orthorhombic Y3AuO6 (Cmc21), neutral vacant Au site, Au-rich
functional: ML-r²SCAN
formation energy: 3.76 eV

rhombohedral Y3ScS6 (R3), Y vacancy migration, ion charge: 1, path: the easiest
functional: ML-HSE06 on a learned potential's paths
migration barrier: 1.40 eV